Estimates, from a fitted model

For each compound: ML-estimated Poisson's ratio σ; ML-estimated Debye temperature [K]; ML-estimated enthalpy of formation [eV per atom]
La2Ga intermetallic: 0.29 191 -0.47
KTa1.5Nb3.5O13 (potassium tantalum niobium oxide): 0.30 384 -2.88
W0.97Mn0.03 (space group Fm-3m): 0.28 377 0.00
K0.8Ni0.2 intermetallic (space group Im-3m, No. 229): 0.34 115 0.13
V0.05Ti0.95 intermetallic: 0.33 372 -0.01
Mg2.99Gd0.01Sb2 (magnesium gadolinium antimonide): 0.33 225 -0.49
Li4Bi2Pt2O9: 0.30 314 -1.43
Fe2Al2SiO8 (space group C2/m, No. 12): 0.30 678 -2.68